We used a machine-learned model to estimate what the named method would give for every value below; these are not calculations or measurements. Some random noise has been added.

The table lists the surrogate r2SCAN interface segregation energy for a single Hf interstitial at the buried interface of Mo3Si-covered Si(111) (remark: an idealized interface) as -2.0 eV.
For the trapping energy (energy released when the neutral cluster binds one more neutral interstitial) of a vacancy with three Sn on neighbouring lattice sites in Ge (Fd-3m) after capturing one Ag atom in an interstitial position, surrogate HSE06 yields 2.0 eV.
As for Zr at an interstitial site held at a cluster of two C substituted next to a vacancy in Ge (Fd-3m), the interstitial binding energy (relative to the existing neutral cluster and a distant neutral interstitial, positive if bound) with surrogate HSE06 comes out at 5.5 eV.
The surrogate r2SCAN+rVV10 number for the work of separation (relaxed, with the impurity staying on whichever surface gives the lower energy) of the Cu(111)/ε-TaN-type TaN(11-20) boundary decorated with a sheet density of 1.1e15 Si atoms per cm² (remark: this method has passed no lab check, and failed one on pairs that react) is 1.8 J/m2.
We report the surrogate r2SCAN relaxed separation energy per unit area for the CuPd(110)/Mo2N(001) (anti-anatase structure) stack with P at 5.5 atoms per nm² between the layers (remark: not checked against measurements) as 2.29 J/m2.
Modelling Pt(001) on rutile-type RuO2(110) with B at a coverage of 1/4 ML trapped beneath the film (remark: not checked against measurements) with surrogate r2SCAN, one finds that the work of separation (relaxed, with the impurity staying on whichever surface gives the lower energy) is 1.3 J/m².
Q: What is the surrogate r2SCAN+rVV10 work of separation after relaxation for In(101)/ZnO(10-10) (wurtzite structure) with an amount of O equivalent to 1/4 ML between film and substrate (remark: this method failed a lab check: a work of adhesion's change between two substrates)? A: 1.15 J/m².
As for an interstitial Mo atom in the first coordination shell of interstitial W in hafnon, HfSiO4, the neutral-pair binding energy with surrogate HSE06 comes out at 1.86 eV.
Surrogate HSE06 puts the binding energy for the nearest-neighbour configuration of the H_i defect and Bi occupying one O site in BeO (remark: all defects neutral) at 3.9 eV.
